Estimates, from a fitted model

Columns: ML-estimated bandgap [eV]; ML-estimated thermal conductivity λ [W/(m K)]
TiAg$_{8}$Se$_{6}$ (space group No. 33): 0.77 0.26
Nd2SnPbS6: 1.35 0.65
SrTaS2N: 1.41 2.3
K2NaErBr6: 5.23 0.69
Na$_{2}$GeH$_{12}$O$_{9}$: 5.63 1.5
PAg$_{2}$I$_{3}$O$_{11}$: 3.23 0.61
K2MoSe2O8: 3.57 1.3
TlIn(IO$_{3}$)$_{4}$: 3.98 1.1
Cs$_{1.6}$Tl$_{0.4}$PtBr$_{6}$: 1.68 0.44
Cr3Cl8 (space group R-3m): 2.30 2.2
MgGeN$_{1.9}$C$_{0.1}$: 3.96 15
Na$_{6}$AsS$_{5}$Br: 2.66 0.9
Os$_{0.2}$Pb$_{3.8}$SeBr$_{6}$: 2.19 0.38
Rb3H(MoO4)2 (space group P-3m1): 4.49 1.3
Lu2MnRuO6: 0.81 3.1
Mn$_{2}$TeS: 2.15 2.2